Machine-learning estimates, not calculations

tetragonal zirconium dioxide, Au_i migration, 1+ charge state; estimated hybrid DFT (HSE06); migration barrier 1.08 eV
hexagonal boron nitride, Ba_i migration, 2+ charge state; estimated DFT (r2SCAN); migration barrier 0.58 eV